Estimates, from a fitted model

Columns: ML-estimated band gap [eV]; ML-estimated highest optical phonon frequency [cm⁻¹]
Eu2.7Cs0.3As2S8 is 1.63 406
ZnGa2Se3S (P1, no. 1) is 2.73 333
RbS2 is 2.46 533
DyGeO is 0.84 490
InAs0.72Sb0.28 is 0.19 215
Pb0.82Mg0.18Se is 0.58 118
AlPS3.8Se0.2 is 3.21 622
GeSe0.05Te0.95 is 0.66 155
RbAlS2 is 4.57 507
Ge7Bi4Te12S is 0.34 210
KPr0.9La0.1PdO3 is 1.58 607
Rh2TeO5.85S0.15 is 1.63 813
TaNS is 1.50 687
Cl6Cs4Se is 2.78 266
LiIn5S8 (P-42m, no. 111) is 2.19 391
Al0.8Fe0.2O is 2.40 737
Ti0.9Co0.1O2 is 2.85 832
ZnIn1.8Al0.2Se4 (I-42m, no. 121) is 1.95 312
Cr2Tl3BiS6 is 0.68 334
K2BaGeSe4 is 2.77 291
CsTbCdSe0.06S2.94 is 3.06 315
Cd0.84Zn0.16O is 2.53 415
Zn0.07Cd0.93As2 is 0.99 264
TbNdO3 is 4.96 589
LaAl2VO7 is 3.40 985
Cd4SiS6Co0.003Fe0.002 is 2.79 511
Si0.15Te0.17Pb0.83S0.85 is 1.19 470
NaTbSiS4 is 3.49 533
ZnBiPO is 0.75 576
Co0.05Cu0.95TaO3 is 2.21 835
K2.82Cs0.18TbCl6 is 6.23 274
La2CuRuO6 is 0.48 641